Machine-learned estimates follow: all values approximate what the named method would give, and none is a calculation or measurement. Some random noise has been added.

Method: ML-HSE06; property: complex binding energy (positive = bound) for neutral pair from neutral constituents; structure: vanadium incorporated on the Ge sublattice neighboring vanadium incorporated on the Ge sublattice in zinc-blende SiGe (F-43m, No. 216, an ordered alloy); value: 0.3 eV.
The table lists the ML-HSE06 E_bind for neutral pair from neutral constituents (positive means attraction) for a substitutional S impurity at the Ge site paired with a substitutional Bi impurity at the Ge site in zinc-blende SiGe (ordered alloy structure) as 0.4 eV.
This section concerns a N substitutional complexed with a Ca substitutional in diamond-cubic germanium, whose binding energy Eb (energy released on pairing) for neutral pair from neutral constituents in ML-HSE06 is 2.9 eV.
Applied to the Zn–Pd complex (Zn_Si–Pd_Ge) in zinc-blende Si₀.₅Ge₀.₅ (F4̄3m, modeled as an ordered alloy), ML-HSE06 gives the pairing energy (neutral defects, energy released on pairing) as 0.59 eV.
Density functional theory with ML-HSE06 puts the pairing energy (neutral pair from neutral constituents, isolated defects minus complex) for Na on Si's site next to W on Ge's site in zinc-blende SiGe (F-43m, an ordered alloy) at 1.99 eV.
Within ML-HSE06, the association energy (positive if bound) for neutral defects for the hydrogen–manganese complex (H_Si–Mn_Si) in zinc-blende Si0.5Ge0.5 (ordered arrangement of the alloy atoms) comes to 0.9 eV.
For the Mo_i–Nb_i complex in Si (elemental silicon), ML-HSE06 gives the association energy (neutral defects, isolated defects minus complex) as 0.7 eV.
For a system consisting of a vacancy decorated with three P on adjacent substitutional sites in diamond cubic Si (Fd-3m) after capturing vanadium at an interstitial site, the ML-HSE06 trapping energy (energy released when the neutral cluster binds one more neutral interstitial) is 2.99 eV.
We consider a N–Ca defect pair (N(Si)–Ca(Si)) in Si, for which the ML-HSE06 binding energy (positive if they attract) (between neutral defects) is 2.7 eV.
The capture energy (drop in energy on adding one neutral interstitial to the neutral cluster) for an interstitial Co atom trapped by a vacant site bordered by four C in substitutional positions in diamond-cubic germanium, according to ML-HSE06, is 1.90 eV.
At the ML-HSE06 level, the Eb (neutral defects, positive = bound) for Fe on Ge's site next to interstitial Ti in diamond-cubic Ge (Fd-3m) is 2.8 eV.
The ML-HSE06 prediction for the binding energy for neutral defects (isolated defects minus complex) of Br on Si's site next to Zn on Si's site in diamond cubic Si (Fd-3m) is 2.7 eV.
For the binding energy E_b (neutral pair from neutral constituents, positive if bound) of Be on Ge's site next to Pt on Si's site in zinc-blende SiGe (F-43m, an ordered alloy), ML-HSE06 yields 0.65 eV.
Result for zirconium replacing silicon neighboring lithium replacing germanium in zinc-blende SiGe (an ordered alloy), ML-HSE06 level, binding energy of the complex for neutral pair from neutral constituents (> 0 is attractive): about 2.8 eV.
According to ML-HSE06, the complex binding energy (positive means attraction) for neutral pair from neutral constituents for the Nb interstitial complexed with the O interstitial in zinc-blende Si₀.₅Ge₀.₅ (F-43m, atomically ordered alloy) equals 1.0 eV.
The entry for germanium-site hydrogen adjacent to germanium-site hafnium in zinc-blende Si0.5Ge0.5 (compositionally ordered alloy) records the ML-HSE06 binding energy Eb (energy released on pairing) for neutral pair from neutral constituents as about 2.1 eV.
We report the ML-HSE06 trap binding energy (last interstitial only, all species neutral, positive if trapped) for the defect in diamond-cubic Ge (Fd-3m) made by adding the Co interstitial to a single Te3V defect as about 1.8 eV.
